Estimates for ideal, clean interfaces

formula & functional & ideal work of separation [J m⁻²] \\
\hline
P6₃/mmc Sm(0001)/Pm-3m MgPd(110) stack & surrogate r2SCAN+rVV10 & 2.29 \\